Machine-learning estimates, not calculations

polar orthorhombic HfO2, Lu on Hf's site next to Nb on Hf's site
functional: ML-predicted HSE06
binding energy for all-neutral constituents: 3.51 eV